Machine-learning estimates for materials that may not exist (not first-principles results):

glassy (TiO$_2$)$_{0.788}$(Y$_2$O$_3$)$_{0.212}$; ML-r2SCAN+rVV10 (remark: a learned potential made the glass); density 4.45 g/cm3
amorphous Hf49Zr27Ba20Ge4 oxide; ML-r2SCAN+rVV10 (remark: a learned potential made the glass); density 7.11 g/cm3
CdPbSe$_2$ (P$\bar{3}$m1, trigonal); ML-r2SCAN+rVV10 (remark: without LO-TO splitting); highest optical phonon frequency at Γ 155 cm^-1
Au(111) on TiO2-ended BaTiO3(001) (cubic perovskite structure); ML-r2SCAN+rVV10 (remark: this method failed a lab check); work of separation 0.86 J/m2
Mo(110) on a BaWO$_4$(001) substrate; ML-r2SCAN+rVV10 with HSE06 band edges; E$_c$ − E$_F$ at the interface 1.66 eV
ThSiB (Cmcm); ML-DFT (PBEsol); shear modulus 93 GPa
glassy (In$_2$O$_3$)$_{0.29}$(WO$_3$)$_{0.323}$(ZnO)$_{0.323}$(ZrO$_2$)$_{0.065}$; ML-r2SCAN+rVV10 (remark: a learned potential made the glass); E-modulus 83 GPa
monoclinic Y$_2$MoO$_6$(010)/anti-ThCr2Si2-type Gd$_2$BiO$_2$(103) junction; ML-r2SCAN+rVV10 (remark: this method failed a lab check); work of separation 1.49 J/m2